Predictions of a model fitted to DFT for possibly hypothetical materials.

1. Sr4Co2Sn5 (space group C2/m): ML-DFT-r2SCAN incompressibility K 41 GPa
2. CCo$_2$SiSr (space group Cmcm): ML-DFT-r2SCAN incompressibility K 121 GPa
3. BaInRb$_2$S$_4$ (space group I4/mmm): ML-r2SCAN+rVV10 incompressibility K 28 GPa
4. HLi$_4$O$_{15}$P$_5$ (space group P-1): ML-DFT-r2SCAN incompressibility K 42 GPa
5. CaF$_6$K$_4$ (space group R-3c): ML-DFT-r2SCAN incompressibility K 33 GPa
6. C$_8$H$_7$NO$_6$ (space group P2$_1$/m): ML-r2SCAN+rVV10 incompressibility K 17 GPa
7. GeP$_3$Rh$_4$Zn$_2$ (space group P-4m2): ML-DFT-r2SCAN incompressibility K 170 GPa
8. As$_2$Cs$_2$HfNi (space group P-4m2): ML-r2SCAN+rVV10 incompressibility K 29 GPa